Q: What does ML-r²SCAN give for N2Nb3 (P-31m, trigonal)?
A: The phonon-limited resistivity at 300 K is 46 μΩ cm.

Task: estimate the ML-r²SCAN result for MgRu (P6_3/mmc, hexagonal).
Answer: phonon-limited resistivity at 300 K 19 μΩ cm

Q: What does ML-PBEsol give for ErFeGe2Mn (I-4m2, tetragonal)?
A: The phonon-limited resistivity at 300 K is 54 μΩ cm.

Q: What does ML-r²SCAN give for La5Tb2AlCu5Rh (Cm)?
A: The phonon-limited resistivity at 300 K is 138 μΩ cm.

Task: estimate the ML-PBEsol + SOC result for S2SeY3 (Immm, orthorhombic).
Answer: phonon-limited resistivity at 300 K 27 μΩ cm

Q: What does ML-r²SCAN give for Hf2O3Cu (P4mm)?
A: The phonon-limited resistivity at 300 K is 30 μΩ cm.

Task: estimate the ML-r²SCAN result for Al2Au7EuGe9Zn14 (Amm2, orthorhombic).
Answer: phonon-limited resistivity at 300 K 47 μΩ cm

Task: estimate the ML-r²SCAN result for NNbTi (P4/nmm, tetragonal).
Answer: phonon-limited resistivity at 300 K 24 μΩ cm

Q: What does ML-r²SCAN give for In25Ni3Pt2Y5 (P-42_1m, tetragonal)?
A: The phonon-limited resistivity at 300 K is 35 μΩ cm.

Task: estimate the ML-r²SCAN result for Er5NiS4 (I4/m, tetragonal).
Answer: phonon-limited resistivity at 300 K 60 μΩ cm

Q: What does ML-r²SCAN give for Mo3O (Cmcm, orthorhombic)?
A: The phonon-limited resistivity at 300 K is 31 μΩ cm.

Task: estimate the ML-r²SCAN result for Fe3OsSi4 (Ibam, orthorhombic).
Answer: phonon-limited resistivity at 300 K 47 μΩ cm

Task: estimate the ML-PBEsol result for Ga2NiSb3 (Imm2, orthorhombic).
Answer: phonon-limited resistivity at 300 K 27 μΩ cm

Task: estimate the ML-r²SCAN result for NiTe3Y4 (Cmmm, orthorhombic).
Answer: phonon-limited resistivity at 300 K 81 μΩ cm

Task: estimate the ML-r²SCAN result for Rh3Mn (Immm).
Answer: phonon-limited resistivity at 300 K 30 μΩ cm

Q: What does ML-r²SCAN give for AuLaMgZn (F-43m, cubic)?
A: The phonon-limited resistivity at 300 K is 46 μΩ cm.